Estimated by a model fitted to DFT

compound, functional, remark, result
Ti5Si4(001)/NbAs(001) stack, ML-predicted r2SCAN+rVV10, -, work of separation (WoS) 4.37 J/m^2
LiTl(110)/CaMg2Sb2(10-11) stack, ML-predicted r2SCAN+rVV10, this method failed a lab check: work of separation, work of separation (WoS) 0.69 J/m^2
I4/mcm CoSn2(101) on Cmcm CrB(111), ML-predicted r2SCAN+rVV10, -, work of separation (WoS) 2.34 J/m^2
andalusite-structured Al2SiO5(101)–Re(0001) interface, ML-predicted r2SCAN+rVV10, this method failed a lab check: a work of adhesion's change between two substrates, interfacial cleavage energy 1.05 J/m^2